# Machine-learning estimates

We ran ML-r²SCAN on Nb6In7SiN3 [R3m] and found that its formation energy per atom is -0.5 eV/atom.

When orthorhombic OAs [No. 62] is calculated with ML-r²SCAN, the formation energy per atom is -0.9 eV/atom.

When K3Tl2V4BiCl18 [P21/c] is calculated with ML-r2SCAN+U+rVV10, the formation energy per atom is -1.6 eV/atom.

We ran ML-r²SCAN on orthorhombic ZrTaAl [No. 74] and found that its formation energy per atom is -0.3 eV/atom.